Inset: Be36 S2 Se3; ML-estimated fusion temperature = 2200 K.